Estimates for ideal, clean interfaces

Task: estimate the surrogate r2SCAN+rVV10 result for Ba3P4 (010) with a HfSe2 (0001) overlayer.
Answer: work of separation 0.6 J/m²

Q: What does surrogate r2SCAN+rVV10 give for a film of Cr (110) on NaCl (110) (remark: this method failed a lab check: a work of adhesion's change between two substrates)?
A: The work of separation is 0.7 J/m².